ML-r2SCAN+rVV10 with HSE06 band edges gives a Bi(0001) coating on corundum-type In2O3(0001) a Φ_Bn of -0.01 eV.

ML-r2SCAN+rVV10 with HSE06 band edges gives a Na(110) coating on MgGa2O4(001) a Φ_Bn of 0.37 eV.

ML-r2SCAN+rVV10 with HSE06 band edges gives Fe(110) on LiTaO3(11−20) (lithium niobate structure) a Φ_Bn of 1.28 eV.

ML-r2SCAN+rVV10 with HSE06 band edges predicts that a Mo(110) coating on BiOCl(001) has a Φ_Bn of -0.10 eV.

ML-r2SCAN+rVV10 with HSE06 band edges gives a Sc(0001) coating on SrO-ended SrTiO3(001) a Φ_Bn of -0.01 eV.

ML-r2SCAN+rVV10 with HSE06 band edges gives CoAl(110) on ZrO2(100) (polar orthorhombic hafnia structure) a Φ_Bn of 1.50 eV.

ML-r2SCAN+rVV10 with HSE06 band edges gives a Cr(110) coating on SnO2(101) a Φ_Bn of -0.37 eV.

ML-r2SCAN+rVV10 with HSE06 band edges gives a Pd(111) coating on brookite-type TiO2(001) a Φ_Bn of 1.07 eV.

ML-r2SCAN+rVV10 with HSE06 band edges gives Ba(110) on PbF2(111) (fluorite structure) a Φ_Bn of 1.21 eV.

ML-r2SCAN+rVV10 with HSE06 band edges gives a Ce(001) coating on SrF2(110) a Φ_Bn of 1.93 eV.

ML-r2SCAN+rVV10 with HSE06 band edges predicts that a Cu(001) coating on InTaO4(−111) has a Φ_Bn of 1.97 eV.

ML-r2SCAN+rVV10 with HSE06 band edges gives an Ag(111) coating on BaWO4(001) a Φ_Bn of 2.16 eV.